the YNbO₃ (001) surface [Pnma] was studied in ML-GGA-PBEsol, where its surface energy equals 1.47 J m⁻².
Within ML-HSE06 hybrid DFT, Hf₃Pd₃Al₄ [I4̄3d] is found to have a predicted energy band gap of 0.00 eV.
Within ML-r2SCAN meta-GGA, ZrNb₂B₄ [Immm] is found to have a predicted energy band gap of 0.00 eV.
β-AlIn0.25Ga0.75O3/β-Al0.5In0.5GaO3 on β-Ga2O3(001) was studied in an ML model of a dielectric-dependent hybrid + spin-orbit coupling (remark: this method failed a lab check), where its CBO (β-Al₀.₅In₀.₅GaO₃ − β-AlIn₀.₂₅Ga₀.₇₅O₃) equals -0.57 eV.